β-Al0.5In0.25Ga1.25O3/β-AlGaO3 heterojunction on β-Al0.5Ga1.5O3(010) by an ML model of a dielectric-dependent hybrid + SOC (remark: this method failed a lab check) -> CBM of β-AlGaO3 relative to β-Al0.5In0.25Ga1.25O3 0.92 eV
Al2AuLa8 (space group C2/m) by ML-r²SCAN -> shear modulus G 15.1 GPa
Zr3MgSc6 (space group P21/m) by ML-r²SCAN -> plasma energy ħω_p 1.59 eV
Rh (100)–MoSe2 monolayer interface by ML-r2SCAN+rVV10 -> rigid work of separation 1.55 J/m^2
SnSr2O4 (space group Cmce), Cl dopant on an O site (ClO), at the chemical potential limit most favorable to the defect by ML-r2SCAN with HSE06 band edges (remark: further charges may be stable) -> formation energy ΔEf with the Fermi level at the center of the bandgap 0.98 eV
Cr2ZnTe4 (space group Fd-3m) by ML-r2SCAN+rVV10 -> bulk modulus K 60 GPa
AgTa0.5Nb0.5O3/Sr0.5Pb0.5Zr0.5Hf0.5O3 on KTa0.75Nb0.25O3(001) by an ML model of a dielectric-dependent hybrid + SOC (remark: this method failed a lab check) -> VBM of AgTa0.5Nb0.5O3 relative to Sr0.5Pb0.5Zr0.5Hf0.5O3 -0.21 eV
Ag6Ca6LiTe5 (space group R-3m) by ML-r²SCAN -> estimated band gap 0.00 eV
CuAlSe2 (103) [I-42d] contacted by IrGe (001) [Pnma] by ML-r2SCAN+rVV10 with HSE06 band edges (remark: this method failed a lab check) -> ΦBn 1.44 eV
Al2Ag2SeS3 (space group C2) by ML-r²SCAN -> ion-clamped dielectric constant 5.44
Y2InN (space group P63/mmc) by ML-r²SCAN -> plasma energy ħω_p 4.02 eV
YSeCl (space group P21/m) by ML-HSE06 -> estimated band gap 3.11 eV
In in Ni at 700 K by ML-r²SCAN -> ΔG_seg at grain boundaries -0.73 eV
Cu (space group Fm-3m), dilute W solute by ML-r²SCAN -> solution energy referenced to the solute's elemental chemical potential 2.58 eV
La2Ni3 deposited on GaP (110) by ML-r²SCAN -> areal energy density of the interface -1.73 J/m^2
Au4MgCa2Si3 (space group P3m1) by ML-r²SCAN -> plasma energy ħω_p 4.94 eV
SiSe2O8 (space group P21/c) by ML-HSE06 -> ΔHf -1.02 eV per atom
Ti2AmLiO6 (space group Pmc21) by ML-r2SCAN+rVV10 -> conduction-band effective mass 11.4 m_0
TaVO4 (space group P21/c) by ML-r2SCAN+U and HSE06 -> static k value 44.2
B2Te3 (space group P21/c), (110) surface, from the bulk band edges by ML-HSE06 -> ionization potential 5.24 eV
a-HfO2 with a crystalline W3Zn metal gate, with 4.5 O/nm² at the interface by ML-r²SCAN (remark: a learned potential made the glass; this method failed a lab check) -> effective work function (EWF) 4.28 eV
VRh on SiGe(110) by ML-r2SCAN with HSE06 band edges (remark: this method failed a lab check) -> ΦBn 0.73 eV
YGaO3 (space group Pnma), Y migration by the vacancy mechanism, charge: 3, path: the easiest by ML-HSE06 on a learned potential's paths -> migration energy 3.43 eV
a-SiO2 with a crystalline NbZrN2 metal gate by ML-r²SCAN (remark: a learned potential made the glass) -> unrelaxed work of adhesion 0.79 J/m^2
SnCa2Br6 (space group C2/m) by ML-r2SCAN+rVV10 -> conduction-band effective mass 0.84 m_0
CrPt on amorphous Al2O3 by ML-r²SCAN (remark: a learned potential made the glass) -> unrelaxed work of adhesion 1.95 J/m^2
Hf4AuN2S (space group P-6m2), neutral N vacancy (VN), N-rich conditions by ML-r²SCAN -> energy of formation 3.89 eV
Sn3N4 (space group P31c) by ML-HSE06 -> estimated band gap 1.64 eV
TaRhCo2O6 (space group Fm-3m) by ML-r²SCAN -> clamped-ion permittivity ε∞ computed with the r2SCAN functional 7.38
ZnMgGeO4 (space group Imma), (103) face, from the bulk band edges by ML-HSE06 -> ionization potential 7.78 eV
Ga2MgO4 (space group Imma), N dopant on an O site (NO) by ML-r2SCAN with HSE06 band edges (remark: further charges may be stable) -> (0/+) thermodynamic transition level above the valence band edge 1.28 eV
Ti2Y3LiO9 (space group P21/c) by ML-HSE06 (remark: without LO-TO splitting) -> highest phonon wavenumber at q = 0 (without LO–TO splitting) 796 1/cm